Learned estimates of DFT results for possibly hypothetical materials (not simulated directly):

Calculations on Bi8AgNi3K12 in P4/mmm with ML-r2SCAN+rVV10 yield an absorption cross section per particle volume (C_abs/V) for a small sphere immersed in water, 700 to 1350 nm of 6.8 μm²/μm³.
With ML-DFT-r2SCAN, we obtain for Co5Ni in Cmmm an absorption cross section per particle volume (C_abs/V) for a small sphere immersed in water, 700 to 1350 nm of 3.8 μm²/μm³.
With ML-DFT-r2SCAN, we obtain for Ba2Ni3GaSi4 in P-4m2 an absorption cross section per particle volume (C_abs/V) for a small sphere immersed in water, 700 to 1350 nm of 7.3 μm²/μm³.
With ML-DFT-r2SCAN, we obtain for Ga3ZnPd4Y2 in P-4m2 an absorption cross section per particle volume (C_abs/V) for a small sphere immersed in water, 700 to 1350 nm of 4.2 μm²/μm³.
Calculations on Pd3La4 in I-43d with ML-DFT-r2SCAN yield an absorption cross section per particle volume (C_abs/V) for a small sphere immersed in water, 700 to 1350 nm of 5.1 μm²/μm³.
With ML-DFT-r2SCAN, we obtain for Y3In3Ge4Pt2Au3 in P2/m an absorption cross section per particle volume (C_abs/V) for a small sphere immersed in water, 700 to 1350 nm of 5.3 μm²/μm³.
With ML-DFT-r2SCAN, we obtain for Co4Mo3Li in Im-3m an absorption cross section per particle volume (C_abs/V) for a small sphere immersed in water, 700 to 1350 nm of 3.3 μm²/μm³.
Calculations on SnAg2ZnLa2Ba in P4/mmm with ML-DFT-r2SCAN yield an absorption cross section per particle volume (C_abs/V) for a small sphere immersed in water, 700 to 1350 nm of 6.4 μm²/μm³.
With ML-DFT-r2SCAN, we obtain for RuHfSr3O7 in I4mm an absorption cross section per particle volume (C_abs/V) for a small sphere immersed in water, 700 to 1350 nm of 3.4 μm²/μm³.
With ML-DFT-r2SCAN, we obtain for Hf2OsCu in Fm-3m an absorption cross section per particle volume (C_abs/V) for a small sphere immersed in water, 700 to 1350 nm of 6.3 μm²/μm³.
With ML-DFT-r2SCAN, we obtain for Pd3Cu4Au in I4/mmm an absorption cross section per particle volume (C_abs/V) for a small sphere immersed in water, 700 to 1350 nm of 4.4 μm²/μm³.
Calculations on Rh5Au7 in C2/m with ML-DFT-r2SCAN yield an absorption cross section per particle volume (C_abs/V) for a small sphere immersed in water, 700 to 1350 nm of 2.9 μm²/μm³.